Estimates, from a fitted model

compound | ML-estimated band gap [eV]
Sm2Gd6Re3Cr2O21, 1.40
Sr0.08Ca0.92Te, 3.63
FeH2 (ferrous hydride) (Pnma, #62), 2.49
La3CuSiSe7, 2.14
In0.36Ga0.64As, 0.94
Zn3In2(SnS4)2, 2.26
ScCuBa0.0005Ca0.0495O2, 3.95
Ca4H19K19Hg7O4S19, 2.93
KC0.99S0.99N0.99I0.01 (R3m, #160), 4.95
NbPb2I5, 1.21
SrSbO2Br, 3.44
RbTiAg3Te4, 1.30
Gd5Hf2Sc3O16, 5.27
Bi2S0.1Se2.9, 0.50
Ce2VAlO6, 1.70
Bi4ClBr0.18I2.82O4, 1.81
Zn4Mn0.95Ni0.05S5, 3.40
R-3 GeBr3, 3.79
Eu2ZrSn3Hg2Se11, 1.42
VZnCr3O8, 1.90
K2SnI6, 1.52
Na2In2H2S5, 3.15
RbTa0.98P0.02O3, 3.51
Mg2AlSe4Ag, 2.87